In GeIrVY the ML-estimated Debye temperature is 251 K at room temperature.
Worth remembering: Nb₀.₉₅Hf₀.₀₅ (Im3̄m) has an ML-estimated Debye temperature Θ_D of 280 kelvins.
In what follows, the ML-estimated Debye temperature of Al₂Fe₂S₃O₉ is taken as 535 K.
GdFe₂B₂ exhibits an ML-estimated Debye temperature of 463 K.
Under ambient conditions, Pr₄MgPt has an ML-estimated θ_D of 171 K.